Machine-learning estimates, not calculations

Ta₃N₅(001) covered by CsAgO(101) was studied in ML-r²SCAN+rVV10, where its work of separation per unit area equals 1.39 J/m².

Sr₂SnS₄(100) covered by Li₂Se(110) was studied in ML-r²SCAN+rVV10, where its work of separation per unit area equals 0.63 J/m².

Within ML-r²SCAN+rVV10, the interface between In(101) and SrO(110) (remark: this method failed a lab check: a work of adhesion's change between two substrates) is found to have an interface separation energy of 1.31 J/m².

Within ML-r²SCAN+rVV10, P4/mmm MnIr(110) on Fm-3m Rh2P(110) is found to have a work of separation per unit area of 4.09 J/m².

NaInSe₂(10-14) covered by orthorhombic SrZrO₃(101) was studied in ML-r²SCAN+rVV10, where its work of separation per unit area equals 1.09 J/m².

AuZn(110) covered by ScB₂(10-11) was studied in ML-r²SCAN+rVV10, where its work of separation per unit area equals 2.82 J/m².

TmIn₃(110) covered by NbSi₂(10-10) was studied in ML-r²SCAN+rVV10, where its work of separation per unit area equals 2.65 J/m².

AlGaN₂(100) [wurtzite (11-20)] covered by Ni(110) was studied in ML-r²SCAN+rVV10 (remark: this method failed a lab check: work of separation), where its work of separation per unit area equals 2.39 J/m².

Ti₂GaN(0001) covered by NiSb(10-11) was studied in ML-r²SCAN+rVV10, where its work of separation per unit area equals 3.84 J/m².

CuPd(110) on ScB2(10−11) (aluminium diboride structure) was studied in ML-r²SCAN+rVV10 (remark: this method has passed no lab check, and failed one on pairs that react), where its interface separation energy equals 3.44 J/m².

Within ML-r²SCAN+rVV10, the interface between AgMg(110) and rutile-type GeO₂(110) (remark: this method failed a lab check: a work of adhesion's change between two substrates) is found to have an interface separation energy of 1.57 J/m².

Within ML-r²SCAN+rVV10, NbP(103) covered by Mo₂C(010) is found to have a work of separation per unit area of 3.71 J/m².

Within ML-r²SCAN+rVV10, Pm-3m Sc3InN(110) on Pm-3m TiRu(100) is found to have a work of separation per unit area of 3.15 J/m².

Within ML-r²SCAN+rVV10, Zr(0001) covered by Co₂AlSi₂(01-11) is found to have a work of separation per unit area of 3.94 J/m².

P63/mmc Tl(0001) on R-3m KSmS2(0001) was studied in ML-r²SCAN+rVV10 (remark: this method failed a lab check: work of separation), where its work of separation per unit area equals 0.33 J/m².

Within ML-r²SCAN+rVV10, K₃As(0001) covered by BaNiO₃(10-10) is found to have a work of separation per unit area of 1.04 J/m².